Surrogate-model predictions

monoclinic ZrO2 in P21/c, N_O substitutional defect adjacent to Cu at an interstitial site
functional: estimated HSE06
remark: shallow levels aren't counted
+6/+4 ionization level above the VBM: 1.14 eV

hexagonal GeO2, Fe on Ge's site next to S on O's site
functional: ML-estimated HSE06
remark: shallow levels aren't counted
+1/0 thermodynamic level (from VBM): 2.21 eV

wurtzite AlN, C_N-Ni_i complex
functional: surrogate HSE06
remark: shallow levels aren't counted
ε(+2/+1) above the valence band maximum: 0.47 eV

tetragonal SrTiO3, diffusing Cd interstitials in the +2 charge state
functional: estimated r2SCAN
migration barrier: 0.96 eV

LiTaO3 in R3c, B migration by the interstitial mechanism, rhombohedral, charge -1
functional: ML-predicted r2SCAN
kinetic barrier to long-range diffusion: 1.35 eV

zinc-blende AlAs, first-neighbour pair formed by one Ti atom in place of a host Al atom and substitutional Ge on the Al site
functional: ML-estimated HSE06
remark: shallow levels aren't counted
E(+2/+1) − E_VBM: 0.68 eV

zinc-blende GaAs in F-43m, nearest-neighbor pair of a Si atom occupying a Ga site and a Br atom occupying an As site
functional: surrogate HSE06
remark: shallow levels aren't counted
transition level above valence band (+3/+1): 0.52 eV

3C-SiC, F interstitial paired with an extra, interstitial Fe atom
functional: surrogate HSE06
pair binding energy (F_i(-1) + Fe_i(+2) → F_i–Fe_i(+1)): 1.67 eV

diamond, complex of a carbon vacancy and interstitial lithium
functional: estimated HSE06
binding energy evaluated at mid-gap: 4.86 eV

zinc-blende ZnS in F-43m, nearest-neighbour configuration of Cu on the Zn sublattice and Sb on the Zn sublattice
functional: ML-HSE06
pair binding energy at total charge -1: 0.2 eV

zinc-blende CdTe in F-43m, F_Te-C_i pair
functional: surrogate HSE06
fixed-charge binding energy (q = +1): 0.89 eV

cubic Y2O3 in Ia-3, Nb on Y's site next to interstitial O
functional: surrogate HSE06
binding energy (positive if they attract) (between neutral defects): 5.04 eV

zircon, ZrSiO4, Hf on Si's site next to Zn on Si's site
functional: ML-predicted HSE06
remark: shallow levels aren't counted
transition level for +2/+1 relative to the VBM: 0.1 eV

crystalline InGaZnO4, with Ga and Zn ordered in rows, Mg on In's site next to Sn on In's site
functional: surrogate HSE06
neutral binding energy: 2.86 eV

monoclinic HfO2, nearest-neighbor pair of an extra, interstitial fluorine atom and a Be_i interstitial
functional: ML-predicted HSE06
binding energy (positive if they attract) (Be_i(+2) + F_i(0) → Be_i–F_i(+2)): 0.29 eV

α-Al2O3, Ge occupying one Al site as a nearest neighbour of the Sn_Al substitutional defect
functional: ML-predicted HSE06
energy released by the reaction Ge_Al(-3) + Sn_Al(-1) → Ge_Al–Sn_Al(-4): -0.19 eV